Surrogate-model predictions

Q: What does ML-HSE06 give for a tungsten substitutional on hafnium complexed with carbon in an interstitial position in ferroelectric orthorhombic hafnia?
A: The association energy (positive if bound) for (W_Hf–C_i)^{8-} formed from W_Hf^{6-} + C_i^{2-} is -0.11 eV.

Q: What does surrogate HSE06 give for a selenium substitutional on carbon complexed with a tin substitutional on carbon in 4H-silicon carbide (space group P63mc, no. 186) (remark: shallow levels aren't counted)?
A: The double donor level (1+/2+) above E_v is 2.49 eV.